Estimated by a model fitted to DFT

According to ML-predicted HSE, a Ba-on-Hf substitution paired with a vacancy on the Hf sublattice (Ba_Hf–V_Hf) in monoclinic hafnia has a pairing energy for neutral defects (positive = bound) of 2.66 eV.

At the surrogate HSE level, Te on Ge's site next to Zn on Ge's site in diamond-cubic Ge (space group Fd-3m) shows a pairing energy for neutral defects (positive = bound) of 2.95 eV.

At the estimated HSE level, a Sn-on-Ga substitution paired with a N self-interstitial (Sn_Ga–N_i) in gallium nitride shows a pairing energy for neutral defects (positive = bound) of 1.28 eV.

According to ML-HSE, substitutional O paired with a Be interstitial (O_C–Be_i) in diamond (carbon) has a pairing energy for (O_C–Be_i) (q = +1) formed from O_C (q = 0) + Be_i (q = +1) (positive = bound) of 2.42 eV.

According to ML-HSE, a S-on-N substitution paired with a Ti-on-Si substitution (S_N–Ti_Si) in β-silicon nitride (space group P63/m) has a pairing energy for neutral defects (positive = bound) of 2.29 eV.

At the ML-HSE level, a Mg-on-Ge substitution paired with a S-on-O substitution (Mg_Ge–S_O) in quartz-type germania shows a pairing energy for EF at the CBM (positive = bound) of 0.48 eV.

According to estimated HSE, a F interstitial paired with a N interstitial (F_i–N_i) in 4H-silicon carbide (space group P63mc) has a pairing energy for (F_i–N_i) (q = 0) formed from F_i (q = -1) + N_i (q = +1) (positive = bound) of 1.81 eV.

At the ML-HSE level, a F-on-O substitution paired with an In-on-Hf substitution (F_O–In_Hf) in HZO (space group Pc) (ordered alloy) shows a pairing energy for (F_O–In_Hf) (q = +1) formed from F_O (q = +1) + In_Hf (q = 0) (positive = bound) of 0.23 eV.

At the surrogate HSE level, a Fe interstitial paired with a H interstitial (Fe_i–H_i) in theta-aluminum oxide (space group C2/m) shows a pairing energy for (Fe_i–H_i) (q = +3) formed from Fe_i (q = +2) + H_i (q = +1) (positive = bound) of -0.95 eV.

According to ML-predicted HSE, a vacancy on the N sublattice paired with a Cr interstitial (V_N–Cr_i) in disilicon dinitride oxide (space group Cmc21) has a pairing energy for (V_N–Cr_i) (q = -2) formed from V_N (q = -1) + Cr_i (q = -1) (positive = bound) of 2.35 eV.

According to ML-predicted HSE, a Ca-on-Sn substitution paired with a Zn-on-Sn substitution (Ca_Sn–Zn_Sn) in rutile tin dioxide (space group P42/mnm) has a pairing energy for (Ca_Sn–Zn_Sn) (q = +1) formed from Ca_Sn (q = 0) + Zn_Sn (q = +1) (positive = bound) of 1.41 eV.

According to estimated HSE, O on S's site next to interstitial Na in 2H-MoS2 (space group P63/mmc) has a pairing energy for neutral defects (positive = bound) of 0.1 eV.